Machine-learning estimates, not calculations

We ran estimated HSE06 on the (B_Si–Mn_i) defect complex in 4H-SiC [P63mc] (remark: shallow levels aren't counted) and found that its (1+/0) defect level above the top of the valence band is 1.67 eV.

When vacancy-mediated nickel diffusion on the aluminum sublattice in θ-Al2O3 [C2/m] (charge state -2) is calculated with ML-predicted HSE06, the migration barrier is 2.73 eV.

When the (Ta_Hf–C_i) defect complex in monoclinic HfO2 [P21/c] is calculated with ML-estimated HSE06, the binding energy of the complex (Ta_Hf′ + C_i′′ ⇌ (Ta_Hf-C_i)′′′, positive if bound) is 0.58 eV.

When interstitial tantalum (Ta_i) diffusion in β-Ga2O3 [C2/m] (charge state +2) is calculated with ML-estimated HSE06, the migration barrier is 1.24 eV.

We ran estimated r2SCAN on interstitial cobalt (Co_i) diffusion in monoclinic ZrO2 [P21/c] (charge state +2) and found that its migration barrier is 3.14 eV.

When the (Pd_Si–Si_i) defect complex in diamond cubic Si [Fd-3m] is calculated with ML-estimated HSE06 (remark: shallow levels aren't counted), the (2+/1+) defect level above the top of the valence band is 0.15 eV.

When the (Ga_As–Y_Ga) defect complex in ZB GaAs is calculated with surrogate HSE06 (remark: shallow levels aren't counted), the (1+/0) defect level below the bottom of the conduction band is 1.14 eV.

When the (As_N–Si_Al) defect complex in wurtzite AlN [P63mc] is calculated with surrogate HSE06, the binding energy of the complex (As_N• + Si_Al• ⇌ (As_N-Si_Al)••, positive if bound) is -0.31 eV.